Estimated by a model fitted to DFT

tetragonal NbAs (101)/tetragonal NbP (101)
functional: ML-estimated r2SCAN+rVV10
W_sep: 3.93 J m⁻²

Ir (001)/matlockite-type LaOCl (001)
functional: ML-estimated r2SCAN+rVV10
remark: this method failed a lab check: a work of adhesion's change between two substrates
W_sep: 0.81 J m⁻²

cubic Ar (111)/trigonal AlPO4 (0001)
functional: ML-estimated r2SCAN+rVV10
W_sep: 0.2 J m⁻²

Fm-3m Pt(111) on Cmcm ZrSi(010)
functional: ML-estimated r2SCAN+rVV10
W_sep: 4.46 J m⁻²

hexagonal CrSb (0001)/hexagonal Ti5Si3 (0001)
functional: ML-estimated r2SCAN+rVV10
W_sep: 3.11 J m⁻²

fcc Co (100)/L12 VIr3 (100)
functional: ML-estimated r2SCAN+rVV10
W_sep: 5.38 J m⁻²

tetragonal SnO2 (110)/orthorhombic BaZnOS (110)
functional: ML-estimated r2SCAN+rVV10
W_sep: 2.1 J m⁻²

rhombohedral NaHoS2 (10-14)/orthorhombic BaTiO3 (100)
functional: ML-estimated r2SCAN+rVV10
W_sep: 1.65 J m⁻²

Im-3m W(110) on Fdd2 PdF4(010)
functional: ML-estimated r2SCAN+rVV10
remark: this method failed a lab check: work of separation
W_sep: 5.92 J m⁻²

perovskite CaSnO3 (010)/tetragonal KN3 (112)
functional: ML-estimated r2SCAN+rVV10
W_sep: 0.87 J m⁻²

RuAl (110)/Ti-ended 312 MAX-type Ti3SiC2 (0001)
functional: ML-estimated r2SCAN+rVV10
remark: this method has passed no lab check, and failed one on pairs that react
W_sep: 4.92 J m⁻²

hexagonal MoSe2 (0001)/cubic Ge (100)
functional: ML-estimated r2SCAN+rVV10
W_sep: 0.46 J m⁻²